Estimated by a model fitted to DFT

ML-r2SCAN run on HfO2 in P21/c, Cr interstitial [+2], monoclinic finished: long-range migration barrier = 2.82 eV
ML-r2SCAN run on bulk hexagonal BN, Nb interstitial, q = +2 finished: energy barrier for diffusion (excluding formation) = 0.61 eV
ML-r2SCAN run on Ru, substitutional Sb on the Ru sublattice diffusing with a Ru vacancy, hcp finished: migration barrier = 2.43 eV
estimated r2SCAN run on ZnSe in F-43m, P_int in charge state +5, zinc-blende finished: migration enthalpy = 2 eV
ML-predicted HSE06 run on YOF, Cr(i) carrying total charge +1, rhombohedral finished: energy barrier for diffusion (excluding formation) = 2.08 eV
ML-predicted r2SCAN run on Al2O3 in R-3c, Se_O bound to a nearest-neighbour O vacancy [+2], corundum finished: hopping barrier for long-range diffusion = 2.71 eV
ML-predicted HSE06 run on ZnS in F-43m, vacancy-mediated titanium diffusion, zinc-blende, on Zn's site, paired with a vacancy of Zn, charge -1 finished: migration energy = 1.56 eV
estimated r2SCAN run on Ge in Fd-3m, interstitial Y diffusion, diamond-cubic, charge +3 finished: migration barrier = 1.29 eV